Crystal, Symmetry, System, Method, Remark, Result
tetragonal In2GeTe, "P-4m2, #115", "Ge–Te exchange defect, charge: 0", ML-DFT-r2SCAN, -, ΔE for site exchange of a nearby atom pair 0.46 eV
tetragonal Ir3La(001) slab, "I4/mmm, #139", -, ML-DFT-r2SCAN, -, WF 2.85 eV
amorphous indium germanium oxide (In0.69Ge0.31O1.655), -, -, ML-DFT-r2SCAN, a learned potential made the glass, static dielectric constant 13.8
monoclinic KS2O3 (potassium tetrathionate), "Cc, #9", N_O defect, ML-DFT-HSE06, further charges may be stable, (0/1+) thermodynamic transition level above the valence band edge 1.36 eV
Ama2 Sr2GeSe4 (010) on top of Cmcm NaAlF4 (010), -, -, ML-r²SCAN+rVV10 with HSE06 band edges, -, VBO (film relative to the substrate) 5.33 eV
B dissolved in Au at 650 K, -, -, ML-DFT-r2SCAN, -, grain-boundary segregation free energy ΔG_seg -0.23 eV
ScNi2Ga in contact with InAlP2 (001), -, -, ML-DFT-r2SCAN, -, interfacial energy per unit area (γ_int) -0.28 J/m^2
monoclinic Mg5SrSb4, "C2/m, #12", -, ML-r²SCAN+rVV10, -, hole eff. mass 0.33 m_0
La2Pd3PtGa4, P-4m2, -, ML-DFT-r2SCAN, -, ħω_p 4.31 eV
monoclinic MnMg3Cu3O8, "C2/m, #12", Cr_Cu defect, ML-DD-RSH-CAM, further charges may be stable, (0/1+) thermodynamic transition level above the valence band edge 2.38 eV
trigonal Tl6Ge2O7, "P-3, #147", -, ML-DD-r²SCANH with spin-orbit coupling, -, predicted E_g 2.67 eV
Pt3SnBi5, P2/m, (100) surface, ML-DFT-r2SCAN, -, WF 4.35 eV